Estimates from a network trained on simulations for real and hypothetical materials (not first-principles results):

With ML-r²SCAN with HSE06 band edges, we obtain for a RuB$_2$/diamond (110) Schottky contact (remark: this method failed a lab check) an electron barrier of 4.54 eV.

With ML-r²SCAN with HSE06 band edges, we obtain for a VIr$_3$/InGaP$_2$ (001) Schottky contact (remark: this method failed a lab check) an electron barrier of 0.77 eV.

Calculations on CuGa2 on Si(001), with segregated Pd with ML-r²SCAN with HSE06 band edges (remark: this method failed a lab check) yield an electron barrier of 0.57 eV.

With ML-r²SCAN with HSE06 band edges, we obtain for YGa on c-BN(110) (remark: this method failed a lab check) an electron barrier of 2.49 eV.

Calculations on a BaSi/Ge (111) Schottky contact with ML-r²SCAN with HSE06 band edges (remark: this method failed a lab check) yield an electron barrier of 0.62 eV.

Calculations on a MoIr$_3$/InAlAs$_2$ (001) Schottky contact with ML-r²SCAN with HSE06 band edges (remark: this method failed a lab check) yield an electron barrier of 0.62 eV.

With ML-r²SCAN with HSE06 band edges, we obtain for a Pt$_3$Sn/Si (111) Schottky contact, with C segregated at the interface (remark: this method failed a lab check) an electron barrier of 0.74 eV.

Calculations on a VPt$_2$/ZnTe (110) Schottky contact with ML-r²SCAN with HSE06 band edges (remark: this method failed a lab check) yield an electron barrier of 1.11 eV.

Calculations on a TiIr$_3$/AlN (000-1) Schottky contact with ML-r²SCAN with HSE06 band edges (remark: this method failed a lab check) yield an electron barrier of 2.74 eV.

With ML-r²SCAN with HSE06 band edges, we obtain for a VPt$_3$/CdTe (001) Schottky contact (remark: this method failed a lab check) an electron barrier of 0.56 eV.

Calculations on a Cd/GaN (000-1) Schottky contact with ML-r²SCAN with HSE06 band edges (remark: this method failed a lab check) yield an electron barrier of 2.14 eV.

With ML-r²SCAN with HSE06 band edges, we obtain for a TaNi$_2$Ga/GaAs (001) Schottky contact (remark: this method failed a lab check) an electron barrier of 0.60 eV.

Calculations on a MgRh/4H-SiC (000-1) Schottky contact with ML-r²SCAN with HSE06 band edges (remark: this method failed a lab check) yield an electron barrier of 1.74 eV.

With ML-r²SCAN with HSE06 band edges, we obtain for an Y/c-BN (001) Schottky contact (remark: this method failed a lab check) an electron barrier of 3.45 eV.

Calculations on a Hf$_2$Si/ZnTe (001) Schottky contact with ML-r²SCAN with HSE06 band edges (remark: this method failed a lab check) yield an electron barrier of 1.21 eV.

Calculations on a TiIr$_3$/InGaP$_2$ (110) Schottky contact with ML-r²SCAN with HSE06 band edges (remark: this method failed a lab check) yield an electron barrier of 0.77 eV.

With ML-r²SCAN with HSE06 band edges, we obtain for NiZn on 3C-SiC(110) (remark: this method failed a lab check) an electron barrier of 0.66 eV.

Calculations on an Au$_2$Bi/AlN (0001) Schottky contact with ML-r²SCAN with HSE06 band edges (remark: this method failed a lab check) yield an electron barrier of 2.31 eV.

With ML-r²SCAN with HSE06 band edges, we obtain for a Ti$_5$Sn$_3$/N-terminated diamond (110) Schottky contact (remark: this method failed a lab check) an electron barrier of 2.57 eV.

Calculations on a Rh$_3$Se$_8$/c-BN (110) Schottky contact with ML-r²SCAN with HSE06 band edges (remark: this method failed a lab check) yield an electron barrier of 3.09 eV.

With ML-r²SCAN with HSE06 band edges, we obtain for a NbCrN/GaN (0001) Schottky contact (remark: this method failed a lab check) an electron barrier of 0.71 eV.

Calculations on a LuSi/InGaP$_2$ (110) Schottky contact with ML-r²SCAN with HSE06 band edges (remark: this method failed a lab check) yield an electron barrier of 0.71 eV.

Calculations on a Ti$_2$Ga/ZnSe (110) Schottky contact with ML-r²SCAN with HSE06 band edges (remark: this method failed a lab check) yield an electron barrier of 0.59 eV.

Calculations on a ScPt/ZnTe (001) Schottky contact with ML-r²SCAN with HSE06 band edges (remark: this method failed a lab check) yield an electron barrier of 0.95 eV.

With ML-r²SCAN with HSE06 band edges, we obtain for a Mg$_2$La/Si (111) Schottky contact, with H segregated at the interface (remark: this method failed a lab check) an electron barrier of 0.34 eV.

With ML-r²SCAN with HSE06 band edges, we obtain for an AuSn/β-Ga$_2$O$_3$ (010) Schottky contact (remark: this method failed a lab check) an electron barrier of 0.83 eV.

With ML-r²SCAN with HSE06 band edges, we obtain for a Mg$_2$Au/Si (110) Schottky contact (remark: this method failed a lab check) an electron barrier of 0.61 eV.

With ML-r²SCAN with HSE06 band edges, we obtain for a ScGa$_3$/Ga$_2$AsSb (001) Schottky contact (remark: this method failed a lab check) an electron barrier of -0.06 eV.

Calculations on a NiSb/ZnO (0001) Schottky contact with ML-r²SCAN with HSE06 band edges (remark: this method failed a lab check) yield an electron barrier of -0.33 eV.

With ML-r²SCAN with HSE06 band edges, we obtain for a LaOs$_2$/ZnO (000-1) Schottky contact (remark: this method failed a lab check) an electron barrier of 0.10 eV.

Calculations on a TaGe$_2$/diamond (110) Schottky contact with ML-r²SCAN with HSE06 band edges (remark: this method failed a lab check) yield an electron barrier of 4.29 eV.

With ML-r²SCAN with HSE06 band edges, we obtain for ErBi on BeTe(001) (remark: this method failed a lab check; 4f levels left out) an electron barrier of 1.53 eV.